{"formula": "SnAgPt9CsSb2", "sg": "Amm2", "xc": "ML-r2SCAN meta-GGA", "resistivity ρ at 300 K [μΩ cm]": 32.8}